The following values are all machine-learning estimates of the named functional's results, rather than calculations or measurements. Some random noise has been added.

The estimated r2SCAN+rVV10 data give the relaxed work of adhesion for a layer of Ag(111) on a substrate of Zr-ended aluminium diboride-type ZrB2(0001) with H at an areal density of 11.5 nm^-2 sandwiched between them (remark: this method has passed no lab check, and failed one on pairs that react) as 1.5 J/m².
For an overlayer of Ag(001) on MgF2(100) (rutile structure) with 1.10 ML of O at the buried interface (remark: this method failed a lab check: a work of adhesion's change between two substrates), the estimated r2SCAN+rVV10 relaxed film-substrate work of separation is 0.6 J/m2.
The estimated r2SCAN+rVV10 functional places the separation energy per unit area (after relaxation, impurity kept on the side that minimizes the energy) for the Sn(100)/Mo5Si3(101) (W5Si3 structure) junction incorporating 4.8e14 atoms/cm² of Ti (remark: this method has passed no lab check, and failed one on pairs that react) at 2.6 J/m2.
With estimated r2SCAN+rVV10, the relaxed interfacial work of separation for La(111) deposited over O at 1/4 monolayer coverage on W-ended WC(0001) (tungsten carbide structure) (remark: this method has passed no lab check, and failed one on pairs that react) is about 2.59 J/m².
For the work of separation after relaxation for Pt(001) on IrO2(100) (rutile structure) with S at 3/4 monolayer coverage trapped beneath the film (remark: not checked against measurements), the estimated r2SCAN value is 0.6 J/m2.
For Rh(001)/AlF3(10-10) (rhombohedral trifluoride structure) with Zr at an areal density of 5.0 nm^-2 between film and substrate (remark: this method failed a lab check: a work of adhesion's change between two substrates), the relaxed work of adhesion expected from estimated r2SCAN+rVV10 is 1.2 J/m2.
Estimated r2SCAN+rVV10 work of separation for Mo(110) on HfO2(001) (tetragonal zirconia structure) with 4.7e14 O atoms per square centimetre where the two meet (remark: this method failed a lab check: a work of adhesion's change between two substrates): 2.09 J/m2.
Based on estimated r2SCAN, the relaxed film-substrate work of separation for the Zn(0001)/YF3(010) (β-YF3 structure) junction incorporating 0.20 ML of S (remark: not checked against measurements) is estimated at about 0.14 J/m².
When the interface between TiN(001) and LiTaO3(11-20) (lithium niobate structure) containing Mn at 13.5 atoms per nm² (remark: this method failed a lab check: a work of adhesion's change between two substrates) is treated with estimated r2SCAN+rVV10, the interfacial work of separation is about 2.63 J/m².
For a layer of Cu(001) on a substrate of α-cristobalite-type SiO2(101) with Si at 0.62 monolayer coverage sandwiched between them (remark: not checked against measurements), the impurity-modified work of separation expected from estimated r2SCAN is 0.1 J/m2.
In this work, the relaxed film-substrate work of separation for Pb(001)/molybdenum disilicide-type WSi2(110) with an amount of F equivalent to 0.92 ML between film and substrate (remark: not checked against measurements) at the estimated r2SCAN level is 0.5 J/m2.
The table lists the estimated r2SCAN+rVV10 work of adhesion (energy per area to part the interface into relaxed surfaces, leaving the impurity where the energy is lower) for BaO-ended BaTiO3(001) (cubic perovskite structure) covered first with 12.6 S atoms per square nanometre and then with Mo(110) (remark: this method failed a lab check: a work of adhesion's change between two substrates) as 0.8 J/m².
Using estimated r2SCAN, we find that the relaxed work of separation (impurity left on the energetically preferred surface) for an overlayer of TiAl(101) on Hf-ended SrHfO3(010) (orthorhombic perovskite structure) with 10.0 C atoms per square nanometre at the buried interface (remark: not checked against measurements) is 0.8 J/m2.
For Ir(111) deposited over N at a coverage of 1/4 ML on delafossite-type PtCoO2(11-20) (remark: this method has passed no lab check, and failed one on pairs that react), the work of separation after relaxation expected from estimated r2SCAN+rVV10 is 1.9 J/m².
With exchange and correlation described by estimated r2SCAN+rVV10, the film-substrate work of separation (including relaxation, with the impurity remaining on the surface where it is more stable) for the Pt(111)/InTaO4(-111) (wolframite structure) interface with 6.3e14 C atoms per square centimetre (remark: this method failed a lab check: a work of adhesion's change between two substrates) is 1.3 J/m².
If you need the relaxed separation work (lower of the values for leaving the impurity on the film or on the substrate) for an overlayer of Sb(0001) on B-ended ZrB2(0001) (aluminium diboride structure) with Mn at an areal density of 6.7 nm^-2 at the buried interface (remark: this method has passed no lab check, and failed one on pairs that react), estimated r2SCAN+rVV10 gives about 2.57 J/m².
